Q: What does ML-r2SCAN+rVV10 give for the SnF4 homobilayer (remark: this method failed a lab check)?
A: The work of separation is 0.472 J/m².

Task: estimate the ML-r2SCAN+rVV10 result for tetragonal intermetallic Ba3Sn2 (110) in P4/mbm, no. 127.
Answer: work function 2.24 eV